Output of a DFT surrogate for known or invented materials

Q: What does ML-HSE06 give for a germanium self-interstitial (Geᵢ) in cubic Sn₃Ge₂₀ (space group Pm-3n, no. 223) (remark: further charges may be stable)?
A: The (+/0) defect level above the top of the valence band is 0.5 eV.

Q: What does ML-r²SCAN+rVV10 with HSE06 band edges give for Pt₂Si(101) on a Cu₂HgSiTe₄(001) substrate (remark: this method failed a lab check)?
A: The barrier height ΦBn is 0.3 eV.

Q: What does ML-r²SCAN give for a dilute solid solution of yttrium in cubic Ga (gallium) (space group Fm-3m, no. 225)?
A: The solution energy referenced to the solute's elemental chemical potential is -1.4 eV.

Q: What does ML-r²SCAN give for the (111) surface of Sc3B5Sb (space group P4/mmm)?
A: The vacuum work function is 3.9 eV.

Task: estimate the ML-r²SCAN result for the (111) surface of tetragonal ISi₂ (space group P4/mmm, no. 123).
Answer: vacuum work function 4.5 eV

Task: estimate the ML-r²SCAN result for a neutral vacant iron site (VFe) in cubic Fe₇Co (space group Im-3m, no. 229) (at the Fe-rich extreme).
Answer: E_f 2.0 eV

Q: What does ML-r²SCAN give for a-Si₄₉Ga₁₉Zr₃₂ (remark: a learned potential made the glass; the modulus is about 15% above a fully relaxed glass's)?
A: The Young modulus is 123 GPa.

Task: estimate the ML-r²SCAN result for amorphous Zr55La28Hf17 oxynitride with 15% N (remark: a learned potential made the glass).
Answer: zero-frequency dielectric constant 25

Q: What does ML-r²SCAN+rVV10 with HSE06 band edges give for tungsten on the arsenic site (WAs) in orthorhombic Ca₂MgAs₂ (space group Cmc2₁, no. 36) (remark: further charges may be stable)?
A: The (0/-) defect level above the top of the valence band is 1.0 eV.

Task: estimate the ML-r²SCAN+rVV10 with HSE06 band edges result for BiNbO₄(110) covered by GaPO₄(10-10), lattice match 3.
Answer: hole barrier from GaPO₄ into BiNbO₄ -2.7 eV

Q: What does ML-r²SCAN give for the (101) surface of CaFe2C2 (space group Fddd)?
A: The vacuum work function is 3.3 eV.

Q: What does ML-r²SCAN with HSE06 band edges give for the Sc₃Si₅/AlGaN₂(000-1) contact (remark: this method failed a lab check)?
A: The barrier height ΦBn is 1.2 eV.

Task: estimate the ML-r²SCAN+rVV10 with HSE06 band edges result for TaSi₂(10-10) on a Cs₂S₃(110) substrate (remark: this method failed a lab check).
Answer: barrier height ΦBn 1.5 eV

Task: estimate the ML-r²SCAN with HSE06 band edges result for a vacant phosphorus site (VP) in orthorhombic MgSiP₂ (magnesium silicon phosphide) (space group Pna2₁, no. 33) (remark: further charges may be stable).
Answer: (0/-) defect level above the top of the valence band 1.5 eV

Task: estimate the ML-r²SCAN result for Ru in Ta at 650 K.
Answer: free energy of grain boundary segregation -0.4 eV

Q: What does ML-r²SCAN with HSE06 band edges give for LaPd5 on AlP(001) (remark: this method failed a lab check)?
A: The barrier height ΦBn is 0.8 eV.

Q: What does ML-DD-RSH-CAM give for a vacant arsenic site (VAs) in monoclinic InGa₂As₃ (space group Cc, no. 9) (remark: further charges may be stable)?
A: The (0/-) defect level above the top of the valence band is 0.8 eV.

Task: estimate the ML-HSE06 result for triclinic Si₁₁H₇Co₂N₃O₇ (space group P-1, no. 2).
Answer: predicted band-gap energy 2.8 eV

Q: What does ML-r²SCAN give for amorphous 65.8SiO₂–17.4Sc₂O₃–16.8Ta₂O₅ (mol%) (remark: a learned potential made the glass)?
A: The energy of formation per atom is -3.1 eV per atom.

Q: What does ML-r²SCAN give for DyLuH6 (space group P63/m)?
A: The modulus of rigidity (G) is 53 GPa.

Task: estimate the ML-r²SCAN+U+rVV10 result for monoclinic RbMgMnCl₆ (space group C2, no. 5).
Answer: mh 9 m_0

Task: estimate the ML-r²SCAN result for tetragonal LiGd₃Mo₃HfO₁₆ (space group P-4, no. 81) (remark: without LO-TO splitting).
Answer: highest phonon wavenumber at q = 0 (without LO–TO splitting) 884 cm⁻¹

Task: estimate the ML-r²SCAN result for hexagonal Ba₁₂Cu₃Tc₃Ir₄Pt₂Au₁₈ (space group P-6m2, no. 187).
Answer: predicted band-gap energy 0.0 eV

Task: estimate the ML-r²SCAN+rVV10 with HSE06 band edges result for Ta₂C(0001) on a Ca₂Nb₂O₇(110) substrate (remark: this method failed a lab check).
Answer: barrier height ΦBn 0.5 eV

Q: What does ML-HSE06+SOC give for the Ge₀.₈₇₅Sn₀.₁₂₅–Ge₀.₉₀₆₂₅Sn₀.₀₉₃₇₅ heterointerface on a (001) InP substrate (remark: this method failed a lab check)?
A: The hole barrier from Ge₀.₈₇₅Sn₀.₁₂₅ into Ge₀.₉₀₆₂₅Sn₀.₀₉₃₇₅ is 0.0 eV.

Task: estimate the ML-HSE06+SOC result for the Si₀.₁₂₅Ge₀.₈₇₅–Si₀.₉₃₇₅Ge₀.₀₆₂₅ heterointerface on a (001) GaAs substrate (remark: this method failed a lab check).
Answer: hole barrier from Si₀.₁₂₅Ge₀.₈₇₅ into Si₀.₉₃₇₅Ge₀.₀₆₂₅ 0.5 eV

Task: estimate the ML-HSE06+SOC result for MgS0.5Se0.4375Te0.0625/ZnS0.625Se0.1875Te0.1875 on AlAs0.625P0.375(001) (remark: this method failed a lab check).
Answer: electron barrier from MgS₀.₅Se₀.₄₃₇₅Te₀.₀₆₂₅ into ZnS₀.₆₂₅Se₀.₁₈₇₅Te₀.₁₈₇₅ -0.3 eV

Task: estimate the ML-r²SCAN result for the (110) surface of Ba2SrWN4 (space group Pmn21).
Answer: γ_surf 0.5 J m-2

Task: estimate the ML-r²SCAN+rVV10 with HSE06 band edges result for monolayer InSe on NiSi2(111) (remark: this method failed a lab check).
Answer: barrier height ΦBn 0.5 eV

Q: What does ML-r²SCAN give for orthorhombic LaMnSe₃ (space group Pnma, no. 62)?
A: The predicted band-gap energy is 0.0 eV.

Task: estimate the ML-r²SCANh result for rhombohedral Ca₇Ta₈ZnOs₈O₃₂ (space group R3m, no. 160).
Answer: predicted band-gap energy 1.6 eV

Q: What does ML-r²SCAN+rVV10 give for amorphous 47.8MgO–35.6HfO₂–11.1Al₂O₃–5.6TiO₂ (mol%) (remark: a learned potential made the glass)?
A: The Young modulus is 138 GPa.